Neural-network predictions for possibly hypothetical materials (not calculations).

crystal  space group  system  functional  remark  result
YNi3Ga2  P6/mmm  -  ML-r²SCAN  -  ρ·λ 12.4 ×10⁻¹⁶ Ω m²
TiCo4Sn  F-43m  -  ML-r²SCAN  -  μ0M 0.866 T
Ga4Fe21Co21B12  P321, #150  -  ML-r²SCAN  -  avg. Im ε_inter for λ from 800 to 2500 nm 42.8
NiPO3  P-1  at 300 K  ML-r2SCAN+U  -  CV/V 2.46 MJ/(m³ K)
Rh2Sb/SiGe(110) Schottky junction  -  -  ML-r2SCAN with HSE06 band edges  this method failed a lab check  Schottky barrier Φp 0.29 eV
In5Sb3Se3  Pmm2, #25  -  ML-r2SCAN+rVV10 and r2SCAN  -  maximum effective transverse piezoelectric coefficient e31,f 0.231 C/m2
Ta2RuAg  I4/mmm  -  ML-r²SCAN  -  ρ·λ 9.4 ×10⁻¹⁶ Ω m²
Y4AlZnGa8Pd6  P-4m2, #115  -  ML-r²SCAN  -  700–1350 nm absorption cross section per volume of a sphere in water in the small-particle limit 4.98 μm²/μm³
Li2GeO3  Cmc21, #36  -  ML-r²SCAN  -  Young's modulus E 112 GPa
Sc9Cd6Te12S8  P4/mmm  -  ML-r2SCAN+rVV10  -  visible light transmittance of a 10 nm film 47.3 %
Ca4Ag2Te  I-42d  -  ML-r2SCAN+rVV10  -  vibrational free energy at 1000 K -497 meV/atom
SrMg16Al12  R3m, #160  -  ML-r²SCAN  -  interband ε2 at 1.5 eV 45.8
Ta3Zn5CoNi2  P-62m  -  ML-r²SCAN  -  plasmonic FOM (−Re ε/Im ε) at 633 nm 0.01
Ba2CuZnO6  R-3, #148  -  ML-r²SCAN  -  Im(ε) at 633 nm 6.1
Ba3TiRuO7  I4mm  -  ML-r²SCAN  -  longitudinal sound velocity 5.84 km/s
Pd(001) on ZnF2(100) (rutile structure)  -  -  ML-r2SCAN+rVV10  -  interface distance d_int 1.88 Å
CuZn(110)/RhSi(110) interface  -  -  ML-r2SCAN+rVV10  this method failed a lab check  contact angle 50 deg
CrPd12Pt3  P4/mmm  -  ML-r²SCAN  -  lowest energy among non-FM spin configurations, referenced to FM -12 meV per magnetic atom
Li4TlF7  F-43m  -  ML-r²SCAN  -  predicted smallest same-k valence-to-conduction gap with SOC 4.38 eV
ReGe  C2/m, #12  -  ML-r²SCAN  -  g(EF) 0.418 per eV per atom
NdZn(111) [Pm-3m]/Pt(111) [Fm-3m] interface  -  -  ML-r2SCAN+rVV10  -  contact potential difference V_CPD -2.64 eV
Ag2GeTeO6  R3, #146  -  ML-r²SCAN  -  vibrational free energy at 100 K 60.8 meV/atom
Pt3GeBi2  Cmcm, #63  -  ML-r²SCAN  -  interband ε2 at 0.5 eV 109
Dy3Al30Zn2Os4  Cmcm, #63  -  ML-r²SCAN  -  elastic tensor component C12 63 GPa
NaBa(IO3)3  P-1, #2  -  ML-r²SCAN  -  D_calc 4.82 g cm⁻³
Nb2V2C3  C2/m, #12  -  ML-r²SCAN  -  elastic tensor component C66 173.1 GPa
KCrHSe3  C2/m  -  ML-r2SCAN+rVV10 shifted to the HSE06 gap  -  optical constant n at 589 nm 2.99
WCo7  P-6m2, #187  -  ML-r²SCAN  -  650 nm reflectance 65.4 %
ZnInAgGePd  R-3m, #166  -  ML-r²SCAN  -  interband ε2 at 1.25 eV 32.9
CaLa4Ga4Si7Pt2  C2/m  -  ML-r²SCAN  -  interband ε2 at 0.75 eV 35.5
Ta11Al3FeAs24Pd  Pm, #6  -  ML-r²SCAN  -  cell volume per atom 17.9 A^3/atom
Ta7Co6B10Te6  P312, #149  -  ML-r²SCAN  -  minimum plasma energy ħω_p 0.69 eV